Estimates, from a fitted model

# ML-estimated electron effective mass [m₀]; ML-estimated thermal conductivity k [W/(m K)]; ML-estimated highest optical phonon frequency [cm-1]; ML-estimated rigidity modulus [gigapascals]
neodymium oxide (Nd3O4): 0.8 3.24 420 47.5
cobalt chloride (CoCl): 4.5 3.85 290 14.3
Y2InNi3GaO9: 0.42 3.84 700 68
barium titanium antimonide (Ba4TiSb4): 1.1 0.89 240 17.0
Ca3.3Lu0.7Bi3: 0.42 1.21 190 24.1
Cl2 O5 Zn6: 0.34 5.0 640 28.0
hafnium fluoride (HfF3): 1.3 20.3 570 32.5
lead tin selenide (Pb0.5Sn0.5Se) (space group #225): 0.053 1.63 45 26.3
cadmium nitride (Cd3N2): 0.048 6.5 470 41.5
H1 I1 Sn1: 0.46 1.62 1500 7.3
Bi1 Cl10 Cr3 Se1: 3.7 0.94 380 12.2
strontium aluminum indium phosphide (Sr6Al7In3P14): 0.48 2.82 430 37.1
cadmium silicide (Cd2Si): 0.15 7.4 210 33.3
Ga2 Hg1 O4: 0.24 4.25 740 47.5
titanium vanadium selenide (Ti0.95V0.05Se2): 0.73 3.27 310 22.2
SmGaZn3O6: 0.32 6.8 670 52
Ge1 Mg1 P2: 0.37 21.5 400 32.9
zinc cadmium selenide (Zn0.98Cd0.02Se): 0.14 9.5 220 28.0